# Properties predicted by machine learning for possibly hypothetical materials

With ML-r2SCAN meta-GGA, we obtain for amorphous Sb77N23 oxynitride with 67% N (remark: a learned potential made the glass) a static dielectric constant of 20.3.
With ML-r²SCAN+rVV10, we obtain for a-Hf₀.₅₃W₀.₄₇O₂.₄₇ (remark: a learned potential made the glass) a mass density of 7.07 g/cm³.
With ML-r2SCAN meta-GGA, we obtain for MoSnCo₃Cr (P-42m) a plasma frequency of 2.89 eV.
Calculations on amorphous Fe22P29Al34Ti15 with ML-r2SCAN meta-GGA (remark: a learned potential made the glass; the modulus is about 15% above a fully relaxed glass's) yield a tensile modulus of 138 GPa.
With ML-BEEF-vdW, on RPBE's structures, we obtain for Cu₂Ga₄Li₃S₆(10-1) (P2/c) an adsorption energy ΔE_O calculated with the BEEF-vdW functional of 0.51 eV.
Calculations on Bi₃Ho₂Sm (P-3m1) with ML-r2SCAN meta-GGA yield a bulk resistivity at room temperature of 26.3 μΩ-cm.
Calculations on YMgCu4 (F-43m) with ML-r2SCAN meta-GGA yield a plasma frequency of 4.84 eV.
With ML-r²SCAN+rVV10, we obtain for ML MoTe₂/Rh(110) a W_ad (unrelaxed) of 1.76 J m-2.